Estimated by a model fitted to DFT

## trigonal La₂O₂S (0001) covered by hexagonal MnSb (10-11)
ML-r²SCAN+rVV10 results
remark: this method failed a lab check: work of separation
work of interfacial separation: 1.05 J/m²

## Pm-3m NdHg(110) on I4/mmm VNi3(101)
ML-r²SCAN+rVV10 results
work of interfacial separation: 3.4 J/m²